crystal  space group  method  spectral extent of optical hyperbolicity [eV]
TaCrTi6  P4/mmm  ML-DFT-r2SCAN  0.00
Sn4Cu15Nb2Mg15O4  P1  ML-DFT-r2SCAN  0.00
ThCuNbO  P4/nmm  ML-DFT-r2SCAN  0.05
Nb14CrPd  Cmmm  ML-DFT-r2SCAN  0.00
Sr2Cu2Y  I4/mmm  ML-DFT-r2SCAN  0.00
Nb2TaAsC4  I-42m  ML-DFT-r2SCAN  0.00
Mn2MoC  C2/c  ML-DFT-r2SCAN  0.00
La4CP2S  P2/m  ML-r2SCAN+rVV10  0.00
Ru5Ag2InY6Gd  P-3m1  ML-DFT-r2SCAN  0.00
Ba3Y3CrBi8  R-3m  ML-r2SCAN+rVV10  0.00
AlIn4Mg2Ge  P2/m  ML-DFT-r2SCAN  0.00
K3Ge2Bi2  Immm  ML-r2SCAN+rVV10  0.31
GaCuDy  P6_3mc  ML-DFT-r2SCAN  0.00
Sn4Cu3MgY2  P-4m2  ML-DFT-r2SCAN  0.01
Mo5Cs25H4F6  P-62m  ML-DFT-r2SCAN  0.00
Ba2ZnCr3Al4  P-4m2  ML-DFT-r2SCAN  0.00